{"formula": "MgZn20Ni30NaGe4", "sg": "C2/m", "xc": "ML-DFT-r2SCAN", "bulk modulus [GPa]": 159}
{"formula": "Cd4TeS5", "sg": "Pmn2_1", "xc": "ML-r²SCAN+D4", "bulk modulus [GPa]": 45.3}
{"formula": "YTa6Al6V9Ni", "sg": "Cm", "xc": "ML-DFT-r2SCAN", "bulk modulus [GPa]": 147}
{"formula": "RhPtMn2La2", "sg": "P4mm", "xc": "ML-DFT-r2SCAN", "bulk modulus [GPa]": 80}